Neural-network predictions for possibly hypothetical materials (not first-principles results):

Compound; Space group; Functional; Result
WMo2Se4S2; P3m1, no. 156; ML-r2SCAN+rVV10; effective mass of holes 0.98 m0
Cs2PrS2I; P-3m1, no. 164; ML-r2SCAN+rVV10, without spin-orbit coupling, averaged at 300 K, over all directions; direction-averaged hole mass 1.37 m0
FePtInO5; P21; ML-r2SCAN+U; effective mass of holes 2.97 m0
Ni2WO5; C2/m, no. 12; ML-r2SCAN+U; effective mass of holes 4.2 m0